| Compound | Space group | Case | Theory | Surface energy [J/m2] |
|---|---|---|---|---|
| HfSb₂S₂(0001) surface | No. 164 | - | ML-r²SCAN+rVV10 | 0.2 |
| ZnCdMg₂Si₃As₆S(100) surface | No. 1 | - | ML-r²SCAN | 0.7 |
| Ta2TiC3 | Pbcn | (110) surface | ML-r²SCAN | 2.4 |
| Ag-Zn-Ga compound Ag₃Zn₄Ga₂ | No. 187 | (112̄1) slab | ML-r²SCAN | 0.7 |
| C₂H₅KN₃O₃PS₂(100) surface | No. 2 | - | ML-r²SCAN | 0.2 |
| AlCrB₂O₆(011̄2) surface | No. 148 | - | ML-r²SCAN+U+rVV10 | 1.6 |
| AuMoSn₃InS₇(110) surface | No. 31 | - | ML-r²SCAN+rVV10 | 0.3 |
| Ti-Zn compound Ti₄Zn₉ | No. 217 | (110) slab | ML-r²SCAN | 1.6 |
| FeNiZn4In2 | P4/mmm | (101) surface | ML-r²SCAN | 1.0 |
| TlGeF₃(101̄4) surface | No. 160 | - | ML-r²SCAN+rVV10 | 0.2 |
| vanadium tetraphosphide(010) surface | No. 15 | - | ML-r²SCAN | 1.1 |
| Mg4Al3Ge | Pmm2 | (001) surface | ML-r²SCAN | 0.7 |
| lutetium zirconium scandium nitride (Lu₅Zr₂ScN₈) | No. 164 | (0001) slab | ML-r²SCAN | 2.2 |
| CaAsSe(001) surface | No. 129 | - | ML-r²SCAN | 0.3 |
| Cu5ZnPt2O8 | Cmmm | (151) surface | ML-r²SCAN+U | 1.2 |
| YGePo(101̄0) surface | No. 164 | - | ML-r²SCAN | 0.5 |